Estimates from a network trained on simulations for real and hypothetical materials (not simulated directly)

With ML-r2SCAN+rVV10 with HSE06 band edges, we obtain for TaN(10-11) [P-62m]/Ca3AsN(100) (remark: this method failed a lab check) an electron barrier of 1.11 eV.